{"formula": "Cd3BeTe4", "sg": "I-42m", "case": "N on Te's site", "xc": "ML-r2SCAN+rVV10 with HSE06 band edges", "remark": "further charges may be stable", "(−/0) thermodynamic transition level above the valence band edge [eV]": 0.07}
{"formula": "AgCu2PS4", "sg": "Pmn21, No. 31", "case": "Sr substitutional on Ag (Sr_{Ag})", "xc": "ML-HSE06", "remark": "further charges may be stable", "(−/0) thermodynamic transition level above the valence band edge [eV]": 2.08}
{"formula": "Ca2HgSi2O7", "sg": "C2/c, No. 15", "case": "Hg-on-Ca antisite defect (Hg_{Ca})", "xc": "ML-r2SCAN with HSE06 band edges", "remark": "further charges may be stable", "(−/0) thermodynamic transition level above the valence band edge [eV]": 3.76}
{"formula": "CsBrO4", "sg": "I41/amd, No. 141", "case": "N substitutional on O (N_{O})", "xc": "ML-r2SCAN with HSE06 band edges", "remark": "further charges may be stable", "(−/0) thermodynamic transition level above the valence band edge [eV]": 3.70}
{"formula": "Cs3NaLi2MgSn5", "sg": "P-1", "case": "Li vacancy", "xc": "ML-HSE06", "remark": "further charges may be stable", "(−/0) thermodynamic transition level above the valence band edge [eV]": 0.12}
{"formula": "Mg3Se2Po", "sg": "Cc, No. 9", "case": "Fe substitutional on Mg (Fe_{Mg})", "xc": "ML-r2SCAN+rVV10 with HSE06 band edges", "remark": "further charges may be stable", "(−/0) thermodynamic transition level above the valence band edge [eV]": 2.50}
{"formula": "Mg2TaN3", "sg": "C2/m", "case": "Li on Mg's site", "xc": "ML-HSE06", "remark": "further charges may be stable", "(−/0) thermodynamic transition level above the valence band edge [eV]": 0.00}
{"formula": "In7AlP8", "sg": "F-43m", "case": "O on P's site", "xc": "ML-HSE06", "remark": "further charges may be stable", "(−/0) thermodynamic transition level above the valence band edge [eV]": 1.50}
{"formula": "BeZn2SnAsP5", "sg": "P21/c, No. 14", "case": "As vacancy defect (Vac_{As})", "xc": "ML-DD-RSH-CAM", "remark": "further charges may be stable", "(−/0) thermodynamic transition level above the valence band edge [eV]": 1.00}
{"formula": "RbAgSe4", "sg": "P212121", "case": "Bi on Se's site", "xc": "ML-HSE06", "remark": "further charges may be stable", "(−/0) thermodynamic transition level above the valence band edge [eV]": 1.05}
{"formula": "LaInTe2", "sg": "I41/amd, No. 141", "case": "Mg substitutional on La (Mg_{La})", "xc": "ML-DD-RSH-CAM", "remark": "further charges may be stable", "(−/0) thermodynamic transition level above the valence band edge [eV]": 0.00}
{"formula": "CuIn2PSe2", "sg": "I-4m2", "case": "Cu vacancy", "xc": "ML-HSE06", "remark": "further charges may be stable", "(−/0) thermodynamic transition level above the valence band edge [eV]": 0.05}